# Machine-learning estimates for materials that may not exist

ML-r2SCAN meta-GGA run on AgBe2InS4 (space group I-42m), (101) surface finished: H2O adsorption energy (r2SCAN) = -1.14 eV
ML-r2SCAN+rVV10 run on KRuH2Cl8 (space group P-1) finished: mh* = 5.4 m_e
ML-r2SCAN+rVV10 run on amorphous 32WO3–26SiO2–22ZnO–20SnO2 (mol%) (remark: a learned potential made the glass) finished: formation energy relative to the pure elements = -2.21 eV atom⁻¹
ML-r2SCAN+U run on Ti3Ni2Sn3Ge2F30 (space group P21) finished: electron band mass = 30 m_e